Crystal; Symmetry; Method; Effective mass (holes) [m_e]
NH₄KI₂; I4₁/amd, no. 141; ML-r2SCAN; 2.05
KBa₃MgBi₂As; Cmmm, no. 65; ML-r2SCAN+rVV10; 0.64